{"formula": "ScSn/Al2O3", "xc": "ML-r2SCAN meta-GGA", "remark": "a learned potential made the glass", "rigid work of separation [J/m²]": 1.96}
{"formula": "O3Au", "sg": "Pm-3m", "case": "(221) surface plane", "xc": "ML-r2SCAN meta-GGA", "work function φ [eV]": 6.33}
{"formula": "MnCo2B2", "sg": "P-3m1", "xc": "ML-r2SCAN meta-GGA", "enthalpy of formation [eV per atom]": -0.19}
{"formula": "Sb", "sg": "P63/mmc", "case": "tungsten dissolved at low concentration", "xc": "ML-r2SCAN meta-GGA", "E_sol relative to the pure solute element [eV]": 3.30}
{"formula": "GaRhO3", "sg": "P63/mmc", "xc": "ML-r2SCAN meta-GGA", "r2SCAN electronic dielectric constant": 6.21}
{"formula": "AlP0.5625Sb0.4375/Si0.15625Ge0.84375 on Si0.71875Ge0.28125(001)", "xc": "ML-HSE06 with spin–orbit coupling", "remark": "this method failed a lab check", "band offset VBM(AlP0.5625Sb0.4375) − VBM(Si0.15625Ge0.84375) [eV]": -0.51}
{"formula": "non-crystalline Ge0.83La0.17O0.473N0.961", "xc": "ML-r2SCAN+rVV10", "remark": "a learned potential made the glass", "formation energy per atom [eV per atom]": -1.03}
{"formula": "K2CoU3O11", "sg": "R-3c", "xc": "ML-r2SCAN+U", "remark": "without LO-TO splitting", "top zone-centre optical mode [cm^-1]": 803}